Estimated by a model fitted to DFT

monoclinic ZrO2, Cr_i-O_i complex by ML-estimated HSE06 => binding energy (positive if they attract) (between neutral defects) 3.08 eV
β-Ga2O3 (C2/m), Sr-on-Ga substitution immediately neighbouring substitutional N on the O site by ML-HSE06 => binding energy associated with N_O(+4) + Sr_Ga(-1) → N_O–Sr_Ga(+3) 1.8 eV
alpha-quartz SiO2, Lu_Si-Cr_i complex by surrogate HSE06 => complex binding energy, Lu_Si(-1) + Cr_i(+1) → Lu_Si–Cr_i(0) 1.6 eV
zinc-blende ZnSe, single In atom replacing Zn with Br substituting for Se as its nearest neighbour by ML-estimated HSE06 => Fermi-level-dependent binding energy at the valence band's top -0.45 eV
wurtzite GaN, 1NN complex of one Cd atom in place of a host Ga atom with the O interstitial by ML-estimated HSE06 => binding energy (positive if they attract) (Cd_Ga(0) + O_i(+1) → Cd_Ga–O_i(+1)) 0.71 eV
anatase TiO2 (I41/amd), Li_i-N_i complex by ML-HSE06 => binding energy for all-neutral constituents 1.41 eV
Si-I, Pt on Si's site next to interstitial N by ML-estimated HSE06 (remark: shallow levels aren't counted) => transition level above valence band (+1/0) 0.34 eV
4H-SiC, complex of interstitial H and N at a site normally held by Si at nearest-neighbour separation by ML-estimated HSE06 (remark: shallow levels aren't counted) => ε(+1/0) above the valence band maximum 1.08 eV
HfZrO4 (Pc), titanium at a hafnium site paired with a N_i interstitial, an ordered alloy by estimated HSE06 (remark: shallow levels aren't counted) => charge transition level (-1/-2) below the conduction band minimum 1.63 eV
SnO, interstitial Cr, q = +3, tetragonal by ML-estimated HSE06 => long-range migration barrier 0.99 eV
orthorhombic Si2N2O, nearest-neighbour pair of the Cu interstitial and N occupying one O site by ML-HSE06 => complex binding energy with E_F at the conduction band's bottom -0.22 eV
bulk 2H-MoS2, Mn at a site normally held by Mo immediately neighbouring an extra N atom between lattice sites by surrogate HSE06 => binding energy (positive if they attract) (Mn_Mo(0) + N_i(+1) → Mn_Mo–N_i(+1)) 0.49 eV
LaAlO3, interstitial N atom in charge state -1, rhombohedral by surrogate r2SCAN => activation energy for migration 1.41 eV
zinc-blende GaAs, F_i interstitial next to a Ni interstitial by estimated HSE06 => binding energy (attraction positive) for F_i(-1) + Ni_i(0) → F_i–Ni_i(-1) 0.28 eV
monoclinic HfO2, Ca substituting for Hf next to interstitial N by ML-predicted HSE06 => binding energy of the pair in charge state +1 2.37 eV
ceria (CeO2) (Fm-3m), Fe_Ce substitution next to Zn substituting for Ce by surrogate HSE06 => complex binding energy for total charge -1 0.66 eV
bixbyite In2O3, W on the In sublattice in the first coordination shell of Ni at a site normally held by In by ML-estimated HSE06 => fixed-charge binding energy for Ni_In(-1) + W_In(+3) → Ni_In–W_In(+2) 1.24 eV
zinc-blende SiGe (F-43m), N in place of one Ge atom next to the Ge vacancy, an ordered alloy by ML-estimated HSE06 (remark: shallow levels aren't counted) => -1/-2 transition level relative to the CBM (downward) 0.21 eV
Y2O3, Cl atom at an interstitial site with charge -1, bixbyite by ML-predicted r2SCAN => migration barrier 1.66 eV
cubic GaP, nearest-neighbour configuration of substitutional I on the P site and one Zn atom in place of a host Ga atom by ML-HSE06 => binding energy (positive if they attract) (Fermi level at mid-gap) 1.03 eV
zinc-blende BAs, F on As's site next to F on As's site by estimated HSE06 (remark: shallow levels aren't counted) => transition level above valence band (0/-1) 1.47 eV
2H-WS2, Ti substituting for W adjacent to one N atom in place of a host S atom by estimated HSE06 => binding energy for E_F pinned at the conduction band's bottom -1.1 eV
AlN (P63mc), interstitial tantalum diffusion, wurtzite, charge +1 by surrogate r2SCAN => energy barrier for diffusion (excluding formation) 1.86 eV
bulk hexagonal BN, Cl_N + V_N complex with charge -1 by ML-r2SCAN => migration barrier 5.65 eV